Estimated by a model fitted to DFT

Q: What does estimated r2SCAN+rVV10 give for the hexagonal Zn(10-10)/tetragonal KAgO(110) interface (remark: this method failed a lab check: work of separation)?
A: The W_sep is 0.6 J m⁻².